In place of calculations or measurements, all entries below give a machine-learned model's estimate of what the named method would yield. Some random noise has been added.

If you need the relaxed work of adhesion for RuO2(100) (rutile structure) coated with Pd(001), with 4.8 atoms of Zr per square nanometre at the boundary (remark: not checked against measurements), ML-estimated r2SCAN gives 1.5 J/m2.
[ML-estimated r2SCAN+rVV10] The work of adhesion (energy per area to part the interface into relaxed surfaces, leaving the impurity where the energy is lower) for Al(111) bonded to calcium hexaboride-type LaB6(111) with 10.1 N atoms per square nanometre in between (remark: this method has passed no lab check, and failed one on pairs that react) is 1.48 J/m2.
The value we adopt for the ML-estimated r2SCAN film-substrate work of separation (including relaxation, with the impurity remaining on the surface where it is more stable) of Ag(111) on Sr2TiO4(001) (K2NiF4 structure) with a sheet density of 6.7e14 Cl atoms per cm² trapped beneath the film (remark: not checked against measurements) is about 0.5 J/m².
ML-estimated r2SCAN predicts the relaxed separation work for an interface holding an amount of H equivalent to 1.00 ML between Ta(110) and ZrO2-ended cubic perovskite-type BaZrO3(001) (remark: not checked against measurements) to be 0.7 J/m².
With the ML-estimated r2SCAN+rVV10 functional, the relaxed work of separation for an overlayer of Cd(0001) on B-ended AlB2(0001) (aluminium diboride structure) with Si at an areal density of 12.9 nm^-2 at the buried interface (remark: this method has passed no lab check, and failed one on pairs that react) works out to 0.9 J/m2.
ML-estimated r2SCAN+rVV10 puts the work of separation after relaxation for the Co(0001)/Ti-ended Mn5Si3-type Ti5Si3(0001) boundary decorated with S at 4.2 atoms per nm² (remark: this method has passed no lab check, and failed one on pairs that react) at about 2.3 J/m².
ML-estimated r2SCAN+rVV10 predicts the relaxed work of separation (cost per unit area of detaching the film, with the impurity on the more favourable face) for VN(110) (rock salt structure) coated with Ga(010), with 12.7 Ti atoms per square nanometre at the boundary (remark: this method has passed no lab check, and failed one on pairs that react) to be 4.31 J/m2.
At the ML-estimated r2SCAN+rVV10 level, the film-substrate work of separation (including relaxation, with the impurity remaining on the surface where it is more stable) for an overlayer of NiAl(110) on Al-ended Ti2AlC(0001) (211 MAX structure) with Zr at an areal density of 5.6 nm^-2 at the buried interface (remark: this method has passed no lab check, and failed one on pairs that react) is about 2.5 J/m².
ML-estimated r2SCAN+rVV10 predicts the impurity-modified work of separation for a layer of Al(111) on a substrate of rhombohedral trifluoride-type AlF3(01-12) with H at an areal density of 6.9 nm^-2 sandwiched between them (remark: this method failed a lab check: a work of adhesion's change between two substrates) to be 0.91 J/m².
For Ta(110)/MoN(10-10) (δ-MoN structure) with an amount of C equivalent to 0.44 ML between film and substrate (remark: not checked against measurements), the work of separation (relaxed separated slabs minus the joined interface, per unit area, with the impurity on its preferred side) at the ML-estimated r2SCAN level of theory is 2.1 J/m².
In ML-estimated r2SCAN+rVV10, the interfacial work of separation associated with Ca(111)/Al-ended 211 MAX-type Ti2AlC(0001) with H at 0.71 monolayer coverage between film and substrate (remark: this method has passed no lab check, and failed one on pairs that react) is about 1.4 J/m².
Going by ML-estimated r2SCAN+rVV10, the relaxed interfacial work of separation for the Rh(001)/delafossite-type PdCoO2(01-12) boundary decorated with a sheet density of 2.3e14 Mg atoms per cm² (remark: this method has passed no lab check, and failed one on pairs that react) should be 2.35 J/m².
Going by ML-estimated r2SCAN+rVV10, the relaxed work of adhesion for the In(101)/ZrO2(111) (baddeleyite structure) interface after the addition of 10.8 atoms of Mg per square nanometre (remark: this method failed a lab check: a work of adhesion's change between two substrates) should be 1.1 J/m2.
For the relaxed work of separation (impurity left on the energetically preferred surface) of the TiN(001)/caesium chloride-type RuSi(110) interface with 0.38 ML of Cl (remark: this method has passed no lab check, and failed one on pairs that react), ML-estimated r2SCAN+rVV10 yields about 1.18 J/m².
Going by ML-estimated r2SCAN+rVV10, the interfacial work of separation (both surfaces relaxed, impurity retained by the one that binds it more strongly) for Ta(110) bonded to HfO2(101) (tetragonal zirconia structure) with an amount of Cl equivalent to 1 ML in between (remark: this method failed a lab check: a work of adhesion's change between two substrates) should be about 0.48 J/m².
